Calculated results with some random noise added

crystal	symmetry	case	functional	remark	result
HfO2	Pca21	C on O's site next to N on O's site	approximate HSE06	-	binding energy (positive if they attract) (between neutral defects) 2.94 eV
β-Ga2O3	-	interstitially diffusing Pt in charge state 0	approximate HSE06	-	hopping barrier for long-range diffusion (along [0 1 0]) 0.63 eV
zircon-type HfSiO4	-	complex of boron in place of one silicon atom and lanthanum replacing a hafnium atom	approximate HSE06	-	energy gain upon B_Si(0) + La_Hf(-1) → B_Si–La_Hf(-1) 0.54 eV
wurtzite GaN	-	nearest-neighbor pair of substitutional Sn on the Ga sublattice and Sn on the Ga site	approximate HSE06	-	binding energy for E_F pinned at the valence band's top -0.76 eV
α-Al2O3	R-3c	Hf substituting for Al next to a Zr atom occupying an Al site	approximate HSE06	-	position of the +1/0 level above the VBM 6.08 eV
zinc-blende AlAs	-	C_As-V_As complex	approximate HSE06	-	transition level above valence band (0/-2) 1.38 eV
monoclinic ZrO2	-	single Ti atom replacing Zr as a nearest neighbour of Sr substituting for Zr	approximate HSE06	-	energy lowering upon pairing, Sr_Zr(-2) + Ti_Zr(0) → Sr_Zr–Ti_Zr(-2) 0.28 eV
silicon	-	Se on Si's site next to Te on Si's site	approximate HSE06	-	+2/+1 thermodynamic level below the CBM 0.27 eV
SiO2	P3221	B migration by the interstitial mechanism, α-quartz, charge -1	approximate r2SCAN	The r2SCAN search in the smaller supercell gave a path whose top lies 0.4 eV above this path's highest saddle in that same cell	migration barrier (in all three dimensions) 2.97 eV
wurtzite AlN	-	single Si atom replacing Al and Y substituting for Al on neighbouring sites	approximate HSE06	-	binding energy (positive if they attract) (Si_Al(-1) + Y_Al(0) → Si_Al–Y_Al(-1)) 0.67 eV
cubic BN	-	Be-on-B substitution as a nearest neighbour of a single B vacancy	approximate HSE06	Be_B–v_B can rearrange into a lower defect	energy gain upon Be_B(-1) + v_B(0) → Be_B–v_B(-1) -0.07 eV
GeO2	-	Zn atom at an interstitial site carrying total charge +2, rutile	approximate HSE06	-	migration barrier (along [0 0 1]) 0.45 eV
Hf0.5Zr0.5O2 in hafnia's polar orthorhombic form, with Hf and Zr in alternate (001) planes	-	1NN complex of substitutional Al on the Zr site with Sr at a site normally held by Hf	approximate HSE06	the host may rearrange around Al_Zr–Sr_Hf(-1)	complex binding energy, Al_Zr(-1) + Sr_Hf(0) → Al_Zr–Sr_Hf(-1) 1.19 eV
beta-Si3N4	P63/m	Si substituting for N beside Mg at a Si site	approximate HSE06	-	complex binding energy, Mg_Si(0) + Si_N(+2) + h⁺ → Mg_Si–Si_N(+3) 8.89 eV
4H-SiC	-	complex of phosphorus at a silicon site and the carbon vacancy	approximate HSE06	-	binding energy when E_F lies at mid-gap 0.54 eV
WSe2	P63/mmc	interstitial K diffusion, bulk 2H, charge +1	approximate HSE06	r2SCAN's barrier changed by -0.31 eV from the smaller supercell to the larger, so it may not be converged in the cell's size	migration barrier (within the (0 0 1) plane) 1.56 eV